Properties predicted by machine learning for known or invented materials (not first-principles results)

HoNiP (P63/mmc), P and Ho on each other's sites, charge: 0
functional: ML-r²SCAN+rVV10
close anti-site pair energy: 7.31 eV